{"compound": "Mg4CrPd3O12", "space_group": "Im-3m, cubic", "method": "ML-r2SCAN+U", "rms Fermi velocity [×10⁵ m/s]": 1.53}
{"compound": "Ca2AuSn3", "space_group": "Fmmm", "method": "ML-r²SCAN", "rms Fermi velocity [×10⁵ m/s]": 5.34}
{"compound": "WPd2Pt", "space_group": "Ama2, orthorhombic", "method": "ML-r²SCAN", "rms Fermi velocity [×10⁵ m/s]": 3.47}
{"compound": "Y3Co8In", "space_group": "R3m, rhombohedral", "method": "ML-r²SCAN", "rms Fermi velocity [×10⁵ m/s]": 2.00}
{"compound": "Sr2Ir3ScGe4", "space_group": "P-4m2, tetragonal", "method": "ML-r²SCAN", "rms Fermi velocity [×10⁵ m/s]": 4.60}
{"compound": "Ta3BeB3", "space_group": "Imm2, orthorhombic", "method": "ML-r²SCAN", "rms Fermi velocity [×10⁵ m/s]": 6.52}
{"compound": "HfPd5", "space_group": "F-43m", "method": "ML-r²SCAN", "rms Fermi velocity [×10⁵ m/s]": 4.70}
{"compound": "DyRu2Si2", "space_group": "I4/mmm, tetragonal", "method": "ML-r²SCAN", "rms Fermi velocity [×10⁵ m/s]": 5.84}
{"compound": "Mg3Zn3Ga11", "space_group": "C2/m, monoclinic", "method": "ML-r²SCAN", "rms Fermi velocity [×10⁵ m/s]": 9.1}
{"compound": "La6Cu13Ge9Au8", "space_group": "Pnnm, orthorhombic", "method": "ML-r²SCAN", "rms Fermi velocity [×10⁵ m/s]": 4.43}
{"compound": "PaPt2Sn", "space_group": "P21/m, monoclinic", "method": "ML-r²SCAN", "rms Fermi velocity [×10⁵ m/s]": 3.51}
{"compound": "LuHf3Nb3B10", "space_group": "Pbcm, orthorhombic", "method": "ML-r²SCAN", "rms Fermi velocity [×10⁵ m/s]": 4.72}
{"compound": "La4ScZn5", "space_group": "P4/mmm", "method": "ML-r²SCAN", "rms Fermi velocity [×10⁵ m/s]": 3.45}
{"compound": "Y2HfCu6", "space_group": "P6/mmm", "method": "ML-r²SCAN", "rms Fermi velocity [×10⁵ m/s]": 4.86}
{"compound": "CuW2Te4", "space_group": "P3m1, trigonal", "method": "ML-r2SCAN+rVV10", "rms Fermi velocity [×10⁵ m/s]": 2.99}
{"compound": "ZrV5Mn6", "space_group": "Cmmm, orthorhombic", "method": "ML-r²SCAN", "rms Fermi velocity [×10⁵ m/s]": 3.79}